Surrogate-model predictions

[ML-predicted r²SCAN+rVV10] trigonal TiS₂ (0001) on top of trigonal MgAl₂C₂ (0001): interfacial work of separation = 1.4 J/m^2
[ML-predicted r²SCAN+rVV10] cubic Ir (100) on top of anti-ThCr2Si2-type La₂BiO₂ (103): interfacial work of separation = 2.5 J/m^2
[ML-predicted r²SCAN+rVV10] wolframite InNbO₄ (010) on top of hexagonal BeO (0001)A: interfacial work of separation = 1.3 J/m^2
[ML-predicted r²SCAN+rVV10] monoclinic Ni₅Ge₃ (100) on top of trigonal BiPO₄ (10-10) (remark: this method failed a lab check: work of separation): interfacial work of separation = 1.3 J/m^2
[ML-predicted r²SCAN+rVV10] Fd-3m LaNi2(110) on Fm-3m BaF2(110) (remark: this method failed a lab check: work of separation): interfacial work of separation = 1 J/m^2
[ML-predicted r²SCAN+rVV10] Fm-3m DyH2(110) on P21212 Pd7Se4(010): interfacial work of separation = 2.7 J/m^2
[ML-predicted r²SCAN+rVV10] TiO₂ (101) (rutile type) covered by Sc (0001) (remark: this method failed a lab check: a work of adhesion's change between two substrates): interfacial work of separation = 3.6 J/m^2
[ML-predicted r²SCAN+rVV10] tetragonal InBi (102) on top of bcc W (110): interfacial work of separation = 2.5 J/m^2
[ML-predicted r²SCAN+rVV10] I4/mmm MoSi2(101) on Immm Ti3B4(001): interfacial work of separation = 4 J/m^2
[ML-predicted r²SCAN+rVV10] Fm-3m Pt(100) on I4/mmm TiH2(112): interfacial work of separation = 3.8 J/m^2
[ML-predicted r²SCAN+rVV10] cubic VN (100) on top of cubic MgPd (111): interfacial work of separation = 1.8 J/m^2
[ML-predicted r²SCAN+rVV10] B2 HoRh (111) on top of cubic ScAl₃ (100): interfacial work of separation = 3.5 J/m^2